These calculated values have been blurred a little, so none is exact

We ran approximate HSE06 on the Sr-on-Zr substitution and one Sr atom in place of a host Zr atom on neighbouring sites in monoclinic ZrO2 in P21/c (remark: the host may rearrange around Sr_Zr–Sr_Zr(0); the host may rearrange around Sr_Zr(+2)) and found that its pair binding energy for a Fermi level at the host's own trapped hole's level is 0.81 eV.

We ran approximate HSE06 on a complex of Mg occupying one Hf site and substitutional Ti on the Hf site at nearest-neighbour separation in Hf0.5Zr0.5O2 in hafnia's polar orthorhombic form, with Hf and Zr in alternate (001) planes (remark: the host may rearrange around Mg_Hf–Ti_Hf(+1); the host may rearrange around Mg_Hf(+1); a lower state of Mg_Hf(+1) may be missing) and found that its pair binding energy at total charge +1 is 0.65 eV.

When the nearest-neighbour configuration of N at a site normally held by O and a vacant O site in ferroelectric orthorhombic HfO2 is calculated with approximate HSE06 (remark: the host may rearrange around N_O–v_O(+7); N_O–v_O(+7) may not be converged; the host may rearrange around N_O(+7); N_O(+7) may not be converged; a level of N_O–v_O may be missing), the binding energy at E_F = the host's own trapped hole's level is -1.29 eV.

When the 1NN complex of a single In atom replacing Ge with substitutional N on the Ge site in diamond-cubic Ge is calculated with approximate HSE06, the binding energy (positive if they attract) (In_Ge(-1) + N_Ge(0) → In_Ge–N_Ge(-1)) is 1.28 eV.

We ran approximate HSE06 on the B_Ga-In_Ga pair in alpha-GaN and found that its binding energy (positive if they attract) (Fermi level at the valence band's top) is 0.75 eV.

When C on Si's site next to Sb on Si's site in diamond cubic Si in Fd-3m is calculated with approximate HSE06, the energy gain upon C_Si(0) + Sb_Si(+1) + 2 e⁻ → C_Si–Sb_Si(-1) is -0.09 eV.

We ran approximate HSE06 on B on Si's site next to Ge on Si's site in 4H-SiC and found that its energy gain upon B_Si(-1) + Ge_Si(0) → B_Si–Ge_Si(-1) is 0.11 eV.